Estimates for ideal, clean interfaces

We ran estimated r2SCAN+rVV10 on a fcc Pb(111)/monoclinic BaBiO$_{3}$(10$\bar{1}$) stack (remark: this method failed a lab check: work of separation) and found that its work of separation is 1.19 J/m².

When a trigonal Te(10$\bar{1}$0)/TiO$_{2}$(110) (P4$_{2}$/mnm) stack is calculated with estimated r2SCAN+rVV10, the work of separation is 0.26 J/m².

When Cmcm Zr3AlN(021) on P6/mmm ScB2(10-11) is calculated with estimated r2SCAN+rVV10, the work of separation is 3.57 J/m².

When C2/m TaAs2(20-1) on P63/m Ti3Se4(10-10) is calculated with estimated r2SCAN+rVV10, the work of separation is 1.46 J/m².

When P21/c NdS2(100) on I-42d CuGaSe2(110) is calculated with estimated r2SCAN+rVV10, the work of separation is 0.7 J/m².

When a cubic Mo$_{3}$Ge(110)/hexagonal Hf$_{5}$Si$_{3}$(10$\bar{1}$0) stack is calculated with estimated r2SCAN+rVV10, the work of separation is 4.75 J/m².

We ran estimated r2SCAN+rVV10 on R-3m Sr3V2O8(01-12) on Fm-3m MgS(100) and found that its work of separation is 0.83 J/m².

We ran estimated r2SCAN+rVV10 on Pmmn CuTe(001) on Pm-3m TiTc(100) and found that its work of separation is 2.11 J/m².

When a Pm-3m HfRu(110)/Pnma LaCrO3(100) stack is calculated with estimated r2SCAN+rVV10 (remark: this method failed a lab check: work of separation), the work of separation is 3.1 J/m².

We ran estimated r2SCAN+rVV10 on Pm-3m NbO(100) on Pa-3 MgSe2(100) (remark: this method failed a lab check: work of separation) and found that its work of separation is 2.49 J/m².

When a face-centered cubic Ag(111)/hexagonal Ru(10$\bar{1}$0) stack is calculated with estimated r2SCAN+rVV10, the work of separation is 2.98 J/m².

We ran estimated r2SCAN+rVV10 on Pm-3m RbCaF3(100) on I4/mmm PbF4(001) and found that its work of separation is 0.51 J/m².

We ran estimated r2SCAN+rVV10 on a cubic NaF(100)/half-Heusler DyNiSb(100) stack and found that its work of separation is 0.64 J/m².

We ran estimated r2SCAN+rVV10 on a trigonal Ta$_{2}$C(0001)/rhombohedral TlErS$_{2}$(0001) stack (remark: this method failed a lab check: work of separation) and found that its work of separation is 1.15 J/m².

We ran estimated r2SCAN+rVV10 on a cubic KBr(100)/cubic CrN(100) stack and found that its work of separation is 0.45 J/m².

When R-3m B13C2(01-12) on Pnma SrRuO3(100) is calculated with estimated r2SCAN+rVV10, the work of separation is 2.96 J/m².